Estimated by a model fitted to DFT

crystal  method  remark  work of separation [J/m²]
NiAl(110) on MoC(10−11) (tungsten carbide structure)  ML-r2SCAN+rVV10  this method has passed no lab check, and failed one on pairs that react  3.18
P63/mmc MnSb(10-10) on Im-3m Nb(110)  ML-r2SCAN+rVV10  -  2.75
orthorhombic Sr₃As₄ (110) deposited on pyrite-type PtAs₂ (100)  ML-r2SCAN+rVV10  -  1.27
P6/mmm YCo5(0001) on Fm-3m Ni(100)  ML-r2SCAN+rVV10  -  4.22
fcc Rh (111) deposited on CsCl-type TbZn (100)  ML-r2SCAN+rVV10  -  4.57
tetragonal CdGeAs₂ (100) deposited on hexagonal AlN (0001)A  ML-r2SCAN+rVV10  -  2.38
cubic GaSb (110) deposited on cubic GaP (110)  ML-r2SCAN+rVV10  -  0.81
rhombohedral SrZrN₂ (101̄4) deposited on cubic LaAlO₃ (100)  ML-r2SCAN+rVV10  -  1.24
trigonal SiO₂ (101̄0) deposited on rhombohedral CaCO₃ (101̄4)  ML-r2SCAN+rVV10  -  2.04
hexagonal TaB₂ (101̄1) deposited on tetragonal ZnF₂ (100)  ML-r2SCAN+rVV10  this method failed a lab check: work of separation  0.76
cubic CdSe (110) deposited on hexagonal K₃Bi (0001)  ML-r2SCAN+rVV10  -  0.57
Cmcm YBO3(100) on Fm-3m Mg2Ge(110)  ML-r2SCAN+rVV10  -  1.3
monoclinic Nb₆C₅ (111̄) deposited on hexagonal Mo₂GaC (0001)  ML-r2SCAN+rVV10  -  4.29
orthorhombic Pt₃Ge₂ (100) deposited on cubic SrMg (110)  ML-r2SCAN+rVV10  -  3.31
P-31c Ti3O(0001) on R-3c TeO3(0001)  ML-r2SCAN+rVV10  this method failed a lab check: work of separation  11.7
tetragonal CuMnAs (001) deposited on AuCu3-type TmIn₃ (100)  ML-r2SCAN+rVV10  -  2.54
cubic RbCaF₃ (110) deposited on orthorhombic RuSb₂ (110)  ML-r2SCAN+rVV10  -  0.44
defect chalcopyrite ZnIn₂Se₄ (100) deposited on cubic CoAl₂O₄ (100)  ML-r2SCAN+rVV10  -  1.35
C15 LuIr₂ (100) deposited on hexagonal SrCuAs (101̄0)  ML-r2SCAN+rVV10  this method failed a lab check: work of separation  2.24
hexagonal Zr (101̄1) deposited on cubic TaN (100)  ML-r2SCAN+rVV10  -  3.77
Fm-3m HfO2(111) on P63/mmc K3Bi(0001)  ML-r2SCAN+rVV10  -  0.57
monoclinic Ta₂Se₃ (101̄) deposited on tetragonal AgTaF₆ (001)  ML-r2SCAN+rVV10  this method failed a lab check: work of separation  0.42
cubic NaCl (100) deposited on monoclinic Ag₂ZnSiO₄ (010)  ML-r2SCAN+rVV10  -  0.56
hexagonal Cr₂AlC (0001) deposited on tetragonal Pb₂ZrTiO₆ (110) [perovskite (100)]  ML-r2SCAN+rVV10  this method failed a lab check: work of separation  1.94
Pm-3m PbTiO3(110) on Pnma CaSnO3(010)  ML-r2SCAN+rVV10  -  1.69